Surrogate-model predictions

{"compound": "cuprite cuprous oxide", "space_group": "Pn-3m, No. 224", "system": "Fe diffusing interstitially, neutral charge state", "method": "surrogate DFT-r2SCAN", "migration barrier [eV]": 0.49}
{"compound": "gallium antimonide", "system": "Sn diffusing interstitially, neutral charge state", "method": "ML-estimated DFT-r2SCAN", "migration barrier [eV]": 0.8}
{"compound": "diamond cubic Si", "space_group": "Fd-3m", "system": "Y on Si's site next to interstitial vanadium (V, which isn't a vacancy)", "method": "estimated DFT-HSE06", "remark": "shallow levels aren't counted", "ε(2+/+) − E_v [eV]": 0.22}
{"compound": "beta-silicon nitride", "space_group": "P63/m, No. 176", "system": "Si–Br defect pair (Si_N–Br_N)", "method": "surrogate DFT-HSE06", "remark": "shallow levels aren't counted", "ε(-/3-) − E_v [eV]": 5.48}
{"compound": "α-Al2O3", "space_group": "R-3c", "system": "Fe on Al's site next to S on O's site", "method": "surrogate DFT-HSE06", "pair binding energy for Fe_Al× + S_O× -> (Fe_Al–S_O)× (positive = bound) [eV]": 0.61}
{"compound": "bixbyite In2O3", "space_group": "Ia-3", "system": "Al on In's site next to Cd on In's site", "method": "ML-predicted DFT-HSE06", "pair binding energy for Al_In× + Cd_In′ -> (Al_In–Cd_In)′ (positive = bound) [eV]": 0.06}
{"compound": "zircon-type hafnium silicate", "space_group": "I41/amd, No. 141", "system": "N diffusing interstitially, 1+ charge state", "method": "ML-DFT-r2SCAN", "migration barrier [eV]": 1.8}
{"compound": "A-lanthanum oxide", "system": "vacancy–Re defect pair (v_O–Re_La)", "method": "surrogate DFT-HSE06", "remark": "shallow levels aren't counted", "E_c − ε(2-/3-) [eV]": 0.38}
{"compound": "tetragonal strontium titanate", "space_group": "I4/mcm, No. 140", "system": "N–Sc defect pair (N_i–Sc_Sr)", "method": "surrogate DFT-HSE06", "pair binding energy for Sc_Sr• + N_i••• -> (Sc_Sr–N_i)•••• (positive = bound) [eV]": 0.6}
{"compound": "aluminum nitride", "system": "H–Ti defect pair (H_i–Ti_Al)", "method": "ML-predicted DFT-HSE06", "pair binding energy for Ti_Al• + H_i• -> (Ti_Al–H_i)•• (positive = bound) [eV]": -0.44}
{"compound": "magnesium oxide", "system": "Y–F defect pair (Y_Mg–F_O)", "method": "ML-predicted DFT-HSE06", "pair binding energy for Fermi level in the middle of the gap (positive = bound) [eV]": -0.57}
{"compound": "β-Ga2O3", "space_group": "C2/m", "system": "In on Ga's site next to interstitial Cu", "method": "estimated DFT-HSE06", "pair binding energy for neutral pair from neutral constituents (positive = bound) [eV]": 0.04}
{"compound": "quartz (silica)", "space_group": "P3221, No. 154", "system": "K–K defect pair (K_i–K_i)", "method": "ML-predicted DFT-HSE06", "pair binding energy for K_i• + K_i• -> (K_i–K_i)•• (positive = bound) [eV]": -0.95}
{"compound": "cubic boron arsenide", "space_group": "F-43m, No. 216", "system": "Ta–Ca defect pair (Ta_B–Ca_B)", "method": "estimated DFT-HSE06", "remark": "shallow levels aren't counted", "ε(0/-) − E_v [eV]": 1.64}
{"compound": "ceria (CeO2)", "space_group": "Fm-3m", "system": "As on Ce's site next to Lu on Ce's site", "method": "estimated DFT-HSE06", "pair binding energy for As_Ce• + Lu_Ce• -> (As_Ce–Lu_Ce)•• (positive = bound) [eV]": 0.57}
{"compound": "rutile titanium dioxide", "space_group": "P42/mnm, No. 136", "system": "Lu–Ge defect pair (Lu_Ti–Ge_Ti)", "method": "estimated DFT-HSE06", "pair binding energy for Ge_Ti× + Lu_Ti× -> (Ge_Ti–Lu_Ti)× (positive = bound) [eV]": 0.09}
{"compound": "sphalerite zinc monoselenide", "system": "substitutional B on the Zn site neighboring substitutional Ni on the Zn site", "method": "surrogate DFT-HSE06", "remark": "shallow levels aren't counted", "ε(0/-) − E_v [eV]": 2.06}
{"compound": "3C-silicon carbide", "system": "P–F defect pair (P_Si–F_C)", "method": "ML-predicted DFT-HSE06", "pair binding energy for Fermi level at the conduction band minimum (positive = bound) [eV]": 0.8}
{"compound": "gallium nitride", "system": "Cr–B defect pair (Cr_i–B_Ga)", "method": "ML-estimated DFT-HSE06", "remark": "shallow levels aren't counted", "ε(2+/+) − E_v [eV]": 1.87}
{"compound": "monoclinic hafnium oxide", "space_group": "P21/c, No. 14", "system": "Mn–F defect pair (Mn_i–F_O)", "method": "ML-predicted DFT-HSE06", "pair binding energy for F_O× + Mn_i′ -> (F_O–Mn_i)′ (positive = bound) [eV]": 0.71}
{"compound": "HZO", "space_group": "Pc, No. 7", "system": "Sb–S defect pair (Sb_Zr–S_O), ordered alloy phase", "method": "ML-predicted DFT-HSE06", "pair binding energy for Fermi level in the middle of the gap (positive = bound) [eV]": 0.59}
{"compound": "2H-tungsten disulfide", "system": "Ti–Ag defect pair (Ti_W–Ag_W)", "method": "estimated DFT-HSE06", "remark": "shallow levels aren't counted", "ε(-/2-) − E_v [eV]": 0.79}
{"compound": "carbon", "space_group": "Fd-3m, No. 227", "system": "S–Co defect pair (S_C–Co_C)", "method": "surrogate DFT-HSE06", "remark": "shallow levels aren't counted", "ε(0/-) − E_v [eV]": 4.39}
{"compound": "Si2N2O", "space_group": "Cmc21", "system": "B on Si's site next to F on N's site", "method": "ML-DFT-HSE06", "remark": "shallow levels aren't counted", "ε(-/3-) − E_v [eV]": 6.44}